ML estimates for possibly hypothetical materials (not calculations)

Q: What does ML-hybrid DFT (HSE06) give for the (100) surface of CaMnCl2O7 (P-1) (from the bulk band edges)?
A: The valence band maximum below the vacuum level is 7.8 eV.

Task: estimate the ML-hybrid DFT (HSE06) result for the (001) surface of CdCuP2O7 (P-1) (from the bulk band edges).
Answer: valence band maximum below the vacuum level 8.6 eV

Q: What does ML-hybrid DFT (HSE06) give for the (10-14) surface of Be15VS16 (R3m) (from the bulk band edges)?
A: The valence band maximum below the vacuum level is 5.6 eV.

Q: What does ML-DFT (r2SCAN) give for the (001) surface of Ba3In2O6 (I4/mmm) (from the bulk band edges)?
A: The valence band maximum below the vacuum level is 4.4 eV.